Estimated by a model fitted to DFT

Task: estimate the estimated r2SCAN+rVV10 result for Pm-3m NdCd(100) on Im-3m Cr(110).
Answer: work of separation per unit area 2.69 J/m^2

Q: What does estimated r2SCAN+rVV10 give for the PtSi (011)/Be2C (111) interface (remark: this method failed a lab check: work of separation)?
A: The work of separation per unit area is 1.35 J/m^2.

Task: estimate the estimated r2SCAN+rVV10 result for the ScRh3 (100)/BiInO3 (100) interface (remark: this method failed a lab check: work of separation).
Answer: work of separation per unit area 2.44 J/m^2

Q: What does estimated r2SCAN+rVV10 give for the ZrRh3 (100)/VP (10-10) interface?
A: The work of separation per unit area is 4.33 J/m^2.

Q: What does estimated r2SCAN+rVV10 give for the Sr3SiO (010)/NaF (100) interface?
A: The work of separation per unit area is 0.5 J/m^2.

Q: What does estimated r2SCAN+rVV10 give for the HoAuSn (110)/rhombohedral LaAlO3 (11-20) interface?
A: The work of separation per unit area is 1.55 J/m^2.

Task: estimate the estimated r2SCAN+rVV10 result for Rh(111) on W2C(111) (ζ-Fe2N structure) (remark: this method has passed no lab check, and failed one on pairs that react).
Answer: interface separation energy 4.45 J/m^2

Q: What does estimated r2SCAN+rVV10 give for the FeRh (111)/ZrB2 (0001) interface?
A: The work of separation per unit area is 4.67 J/m^2.

Task: estimate the estimated r2SCAN+rVV10 result for the FeAl6 (001)/Li2Te (110) interface (remark: this method failed a lab check: work of separation).
Answer: work of separation per unit area 0.63 J/m^2

Q: What does estimated r2SCAN+rVV10 give for Ba (110) deposited on PtCoO2 (11−20) (delafossite structure) (remark: this method has passed no lab check, and failed one on pairs that react)?
A: The interface separation energy is 2.52 J/m^2.

Task: estimate the estimated r2SCAN+rVV10 result for the LaRh (010)/Ni3Se2 (10-11) interface.
Answer: work of separation per unit area 1.49 J/m^2

Q: What does estimated r2SCAN+rVV10 give for the Co2B (110)/LaNbO4 (010) interface (remark: this method failed a lab check: work of separation)?
A: The work of separation per unit area is 1.5 J/m^2.